# Estimates from a network trained on simulations for materials that may not exist (not first-principles results)

We ran ML-r2SCAN on Cu3Fe4V (I4/mmm) and found that its −ε′/ε″ (633 nm) is 0.18.
We ran ML-r2SCAN+rVV10 on HfGeS4 (Cmc21) and found that its estimated volume deformation potential of the minimum direct band gap is 1.90 eV.
When Bi2TaHo (P1) is calculated with ML-r2SCAN, the R(450 nm) is 47.0 %.
We ran ML-r2SCAN on La2Sc4O9 (P32) and found that its net magnetic moment μ is 0.000 μB per atom.